Estimates, from a fitted model

Columns: ML-estimated θ_D [K]; ML-estimated Young modulus [GPa]; ML-estimated formation enthalpy [eV/atom]; ML-estimated incompressibility [GPa]
Y3IrC4: 449 230 -0.60 160
orthorhombic TmSn2Ni (Cmcm): 250 100 -0.60 90
Al3CuYb: 373 120 -0.41 80
LaK0.32Cu0.08Te2: 174 48 -1.57 39
Fe2NiP4O14: 548 130 -2.20 80
SmGeTe3: 178 43 -0.87 35
Re7V3: 343 340 -0.13 330
NiH2S2: 311 48 -0.33 30
CeHfO4: 437 230 -3.80 200
Zr2Ni0.9Fe0.1: 227 73 -0.35 110
Mg0.7Al0.105In0.045Li0.15B2: 935 250 -0.22 130
GdH6Ir (R-3m): 346 100 -0.47 73
La3Ni1.89Sn4.2Sb2.8: 237 90 -0.80 73
hexagonal ErMgTl (P-62m): 248 100 -0.41 61
Mn2.128Sc0.532Rh5Si2: 369 220 -0.76 200
Gd2Hf0.8Zr1.2O7: 480 220 -3.82 160
cubic LuOFe4 (F-43m): 358 180 -0.75 150
Fe0.81Co0.19Sb2S4: 242 48 -0.37 38
Sr2CuTe0.9Mo0.1O6: 394 140 -2.19 130
SbTe: 172 48 -0.12 38
Mg2PPd9: 296 160 -0.54 150
Zr2YO2: 428 200 -2.60 140
Li2Zr4O: 328 130 -0.94 100
Na0.88Fe3N2.67O1.33: 430 110 -0.58 90
Ag0.85Au0.15: 219 90 -0.03 110
trigonal K3Na0.3Li0.7Cr2O8 (P-3m1): 315 37 -2.07 30
EuFe2Si2: 365 160 -0.51 90
CeRhGe2.2Si0.8: 303 140 -0.79 110
Mn0.9Rh1.1: 385 230 -0.28 160
NiB2: 743 290 -0.15 240
CaB4Os3: 427 310 -0.35 260
NaLu(WO4)2: 315 100 -2.66 120